a MgTe/Zn0.0625Cd0.9375Se0.125Te0.875 heterostructure, pseudomorphic on CdTe(110) was studied in ML-HSE06 with spin–orbit coupling (remark: this method failed a lab check), where its valence band offset (MgTe relative to Zn0.0625Cd0.9375Se0.125Te0.875) equals -0.6 eV. Within ML-HSE06 with spin–orbit coupling, an AlGaAs (93.75% Al)/Ge heterostructure, pseudomorphic on GaAs(001) (remark: this method failed a lab check) is found to have a valence band offset (Al0.9375Ga0.0625As relative to Ge) of -1.2 eV. In0.9375Al0.0625P/Al0.75Ga0.25Sb on GaAs(001) was studied in ML-HSE06 with spin–orbit coupling (remark: this method failed a lab check), where its valence band offset (In0.9375Al0.0625P relative to Al0.75Ga0.25Sb) equals -1.2 eV. Si0.96875Ge0.03125/Si0.53125Ge0.46875 on Al0.1875Ga0.8125As(001) was studied in ML-HSE06 with spin–orbit coupling (remark: this method failed a lab check), where its valence band offset (Si0.96875Ge0.03125 relative to Si0.53125Ge0.46875) equals -0.2 eV. an In0.625Ga0.375As0.6875P0.3125/In0.0625Al0.1875Ga0.75As heterostructure, pseudomorphic on InP(001) was studied in ML-HSE06 with spin–orbit coupling (remark: this method failed a lab check), where its valence band offset (In0.625Ga0.375As0.6875P0.3125 relative to In0.0625Al0.1875Ga0.75As) equals -0.1 eV. Within ML-HSE06 with spin–orbit coupling, an AlAs/Al0.25Ga0.75As0.8125Sb0.1875 heterostructure, pseudomorphic on Al0.9375Ga0.0625As(001) (remark: this method failed a lab check) is found to have a valence band offset (AlAs relative to Al0.25Ga0.75As0.8125Sb0.1875) of -0.8 eV. Within ML-HSE06 with spin–orbit coupling, an In0.25Ga0.75As0.1875Sb0.8125/In0.75Al0.25As0.0625Sb0.9375 heterostructure, pseudomorphic on In0.1875Al0.8125As0.1875Sb0.8125(001) (remark: this method failed a lab check) is found to have a valence band offset (In0.25Ga0.75As0.1875Sb0.8125 relative to In0.75Al0.25As0.0625Sb0.9375) of -0.1 eV. Within ML-HSE06 with spin–orbit coupling, a GaAsP (12.5% P)/CdMgS (18.75% Cd) heterostructure, pseudomorphic on GaAs(001) (remark: this method failed a lab check) is found to have a valence band offset (GaAs0.875P0.125 relative to Cd0.1875Mg0.8125S) of 2.2 eV. Within ML-HSE06 with spin–orbit coupling, an AlGaAs (12.5% Al)/HgMgSe (25% Hg) heterostructure, pseudomorphic on Hg0.25Mg0.75Se(001) (remark: this method failed a lab check) is found to have a valence band offset (Al0.125Ga0.875As relative to Hg0.25Mg0.75Se) of 1.3 eV. Within ML-HSE06 with spin–orbit coupling, an InGaAs (87.5% In)/In0.1875Ga0.8125As0.125Sb0.875 heterostructure, pseudomorphic on InAs(001) (remark: this method failed a lab check) is found to have a valence band offset (In0.875Ga0.125As relative to In0.1875Ga0.8125As0.125Sb0.875) of -0.5 eV. an InAsP (81.25% P)/In0.25Al0.25Ga0.5As0.5625Sb0.4375 heterostructure, pseudomorphic on InP(001) was studied in ML-HSE06 with spin–orbit coupling (remark: this method failed a lab check), where its valence band offset (InAs0.1875P0.8125 relative to In0.25Al0.25Ga0.5As0.5625Sb0.4375) equals -0.6 eV. Within ML-HSE06 with spin–orbit coupling, a CdSe/InGaSb (43.75% In) heterostructure, pseudomorphic on In0.125Al0.875Sb(001) (remark: this method failed a lab check) is found to have a valence band offset (CdSe relative to In0.4375Ga0.5625Sb) of -1.4 eV.